# Surrogate-model predictions for possibly hypothetical materials (not first-principles results)

compound	symmetry	method	effective mass of holes [m₀]
C13H13Cl2BiI	P2_1	ML-r2SCAN+rVV10	5
Tl6PuLi2Rb3S10	C2/m	ML-r2SCAN+rVV10	1.7